Q: What does ML-r2SCAN+U give for Sc3Fe5B6N4O31 in Cmcm?
A: The average electron effective mass is 19.8 m0.